compound; symmetry; method; bulk modulus B [GPa]
monoclinic Au30Rh4In2Sr3; C2; ML-DFT-r2SCAN; 120
monoclinic In4GeTe2; C2/m; ML-r2SCAN+rVV10; 33